A fitted model's guesses for materials that may not exist (not calculations).

ML-r2SCAN+rVV10 gives the interface between TiN(001) and V2C(110) (ζ-Fe2N structure) (remark: this method failed a lab check) a W_sep of 3.2 J/m².
ML-r2SCAN+rVV10 predicts that glassy Hf0.59Si0.32Al0.09Ox (remark: a learned potential made the glass) has an elastic modulus of 114 GPa.